Surrogate-model predictions

Crystal  Space group  Case  Functional  Remark  Result
bixbyite indium(III) oxide  Ia-3, #206  O-Cu pair (O_i–Cu_i)  surrogate HSE06  shallow levels aren't counted  E(+/0) - E_VBM 1.83 eV
monoclinic zirconium dioxide  -  Cl-As pair (Cl_O–As_Zr)  ML-estimated HSE06  -  E_bind ((As_Zr–Cl_O)′′ from As_Zr′′′ + Cl_O^•, positive means attraction) 1.66 eV